# Surrogate-model predictions for materials that may not exist (not simulated directly)

crystal & method & remark & valence band offset ΔE$_v$ (positive if lower in the second layer) [eV] \\
\hline
InAs$_{1-x}$Sb$_x$ (x = 0.1875)/In$_{0.625}$Al$_{0.3125}$Ga$_{0.0625}$As$_{0.8125}$Sb$_{0.1875}$ heterojunction, coherently strained to (001)-oriented In$_{0.25}$Ga$_{0.75}$As & ML-HSE06 with spin–orbit coupling & this method failed a lab check & 0.26 \\
Si$_{1-x}$Ge$_x$ (x = 0.1875)/Si$_{1-x}$Ge$_x$ (x = 0.125) heterojunction, coherently strained to (001)-oriented Si$_{0.25}$Ge$_{0.75}$ & ML-HSE06 with spin–orbit coupling & this method failed a lab check & 0.03 \\